Surrogate-model predictions

| formula | theory | remark | work of separation [J/m²] |
|---|---|---|---|
| orthorhombic InSbS3(001) grown on trigonal HfSe2(0001) | ML-r2SCAN+rVV10 | - | 0.18 |
| fcc Al(100) grown on hexagonal NiAs(10-11) | ML-r2SCAN+rVV10 | - | 2.48 |
| tetragonal Ta2Se(001) grown on rhombohedral InSe(0001) | ML-r2SCAN+rVV10 | this method failed a lab check: work of separation | 0.36 |
| Fm-3m CaO(100) on I4/mmm Ba2ZnN2(001) | ML-r2SCAN+rVV10 | - | 0.54 |
| cubic Nb3Al2C(110) grown on rhombohedral BaTiO3(11-20) | ML-r2SCAN+rVV10 | this method failed a lab check: work of separation | 1.99 |
| hexagonal Re(0001) grown on hexagonal NbN(10-10) | ML-r2SCAN+rVV10 | - | 3.4 |
| Pnnm CuSe2(101) on Pnma TiSi(001) | ML-r2SCAN+rVV10 | - | 1.87 |
| tetragonal Ba3SiO5(112) grown on pyrochlore Lu2Sn2O7(110) | ML-r2SCAN+rVV10 | - | 1.19 |
| rhombohedral BaGeF6(01-12) grown on cubic CaO(100) | ML-r2SCAN+rVV10 | - | 0.45 |
| cubic HfO2(110) grown on cubic Ca3SnO(110) | ML-r2SCAN+rVV10 | - | 1.58 |
| F-43m InAs(110) on R-3 Ba2BiSbO6(10-14) | ML-r2SCAN+rVV10 | - | 0.66 |
| tetragonal CoSn2(100) grown on hexagonal WS2(0001) | ML-r2SCAN+rVV10 | this method failed a lab check: work of separation | 0.42 |
| tetragonal Ta2Si(112) grown on tetragonal TeO2(101) | ML-r2SCAN+rVV10 | this method failed a lab check: work of separation | 3.79 |
| cubic ScAs(100) grown on orthorhombic PtGe(001) | ML-r2SCAN+rVV10 | - | 1.23 |
| Im-3m Cs(110) on I-42d CuAlS2(101) | ML-r2SCAN+rVV10 | this method failed a lab check: work of separation | 0.88 |
| hexagonal Co(0001) grown on cubic InP(110) | ML-r2SCAN+rVV10 | this method failed a lab check: work of separation | 2.1 |
| P63/m Si3N4(0001) on Pnnm Bi2O2S(011) | ML-r2SCAN+rVV10 | - | 1.59 |
| C15 YPt2(110) grown on cubic SiGe(110) | ML-r2SCAN+rVV10 | this method failed a lab check: work of separation | 2.69 |
| Pm-3m ZrRu(100) on P63/mmc CuScO2(10-10) | ML-r2SCAN+rVV10 | this method failed a lab check: work of separation | 2.53 |
| zircon-type CaCrO4(100) grown on rhombohedral Tl2O(0001) | ML-r2SCAN+rVV10 | - | 0.34 |
| rhombohedral Bi2Se3(0001) grown on orthorhombic BaSiO3(001) | ML-r2SCAN+rVV10 | - | 0.28 |
| trigonal GeO2(10-10) grown on hexagonal CuAlO2(11-20) | ML-r2SCAN+rVV10 | - | 2.26 |
| orthorhombic TiSi(110) grown on rhombohedral LaSb5O12(10-14) | ML-r2SCAN+rVV10 | this method failed a lab check: work of separation | 2.44 |
| AgMg(110)/Co2Si-type Ni2Si(210) interface | ML-r2SCAN+rVV10 | this method has passed no lab check, and failed one on pairs that react | 2.61 |